Provenance: each value below was estimated by a machine-learned model emulating the named method, and none was calculated or measured. Some random noise has been added.

The energy of segregation (dopant at the optimal interface site minus dopant in the semiconductor) obtained with ML-predicted r2SCAN for In occupying one Si site placed at the amorphous ScTaO4-on-SiGe(001) interface (remark: an idealized interface; a learned potential made the glass) is about -0.4 eV.
The bulk-to-interface transfer energy (dopant energy at the best interface site minus that in the semiconductor) that ML-predicted r2SCAN assigns to a single Mg atom replacing Si at the Si(001) face beneath a layer of TaS2 (remark: an idealized interface) is -3.2 eV.
Using ML-predicted r2SCAN, we find that the dopant segregation energy (best interface site relative to the semiconductor interior, negative if the interface is preferred) for the Cl_i defect at the interface that Si(110) forms with WGe2 (remark: an idealized interface) is -3.55 eV.
Modelling substitutional Ta on the Ge site immediately neighbouring the Sb_Ge substitutional defect in SiGe (F-43m) with ML-predicted HSE06, one finds that the neutral complex binding energy is 0.63 eV.
Entry for the 1NN complex of Li at a site normally held by Ge with the Cr-on-Ge substitution in germanium: ML-predicted HSE06 neutral-pair binding energy (positive when the pair is more stable than its separate neutral parts) = 1.5 eV.
Evaluating the segregation energy (negative when the best interface site is more stable than a site inside the semiconductor) for the Zn_i defect located at the Si(001)/Os (hcp) boundary (remark: an idealized interface) with ML-predicted r2SCAN gives -2.3 eV.
For the Mn_Si substitutional defect and Fe on the Ge sublattice in adjacent positions in the SiGe (F-43m) lattice, the binding energy (drop in energy from two distant neutral defects to one neutral pair) at the ML-predicted HSE06 level of theory is about 1.8 eV.
Note on interstitial Co in the first coordination shell of substitutional As on the Ge site in Ge (Fd-3m) (remark: all defects neutral): pairwise binding energy with ML-predicted HSE06 is about 0.3 eV.
For Br on a host lattice site paired with substitutional Pd on the Ge site at nearest-neighbour distance in germanium, the binding energy (energy released when two neutral defects form a neutral pair) expected from ML-predicted HSE06 is 1.6 eV.
